Estimates, from a fitted model

Columns: ML-estimated rigidity modulus [GPa]; ML-estimated Debye temperature θ_D [K]
AlV0.2MoB0.8 = 136, 603
Zn0.9988Ba0.0012CO3 = 55, 545
BTiV = 134, 710
Ti3Si0.93Ge0.07C2 = 141, 781
H2S5SiZn2 = 19.0, 308
Rb0.43Cs1.57PdC2 = 12.0, 165
CdCuGaSe3 = 22.8, 224
TeS2.9Se0.1 = 9.3, 173
Ta1.88Nb0.12InAgSe6 = 22.4, 180
NdZnAg = 19.6, 195
Na3O7P3S2 = 14.1, 331
PtIn0.2Te0.8 = 29.0, 183
Pnma B0.995Fe0.005HO2 = 20.4, 461
Mg2Si0.79Ge0.08Sn0.12Sb0.01 = 44.6, 516
BC3N7Ti11 = 189, 900
CoNiTi = 72, 415